Crystal  Space group  Case  Theory  VBM depth below vacuum [eV]
BaPt2O5(100) slab  Fmmm  from the bulk band edges  ML-r²SCAN  4.35